Estimates, from a fitted model

Each compound, then its ML-estimated energy of formation [eV/atom]
La3Se2Br5, -2.32
RuC, 0.11
TaBa₂N₃, -1.28
InCo₃, 0.02
FeLi₃F₆, -2.95
ZnH₂I₄, -0.46
Na₀.₇Ag₀.₃Cl₁.₉₆, -1.12
InRu, -0.06
NbCd2Cl9, -1.38
RbIBr₂, -1.12
Yb₃Rh₄, -0.68
Tl2S3, -0.24
C2/m GaCs₃O₃, -1.82
AuI₃, -0.06
V17Hf31, -0.04
BaZn6Te4Se3, -0.88